MgRa3O4 (Cm), Cu on Mg's site by ML-r2SCAN with HSE06 band edges (remark: further charges may be stable) => E(0/1-) - E_VBM 2.20 eV
Al2GeO5 (Pnma), N on O's site, in the growth that favours it most by ML-r2SCAN with HSE06 band edges (remark: further charges may be stable) => formation energy with the Fermi level at midgap 2.85 eV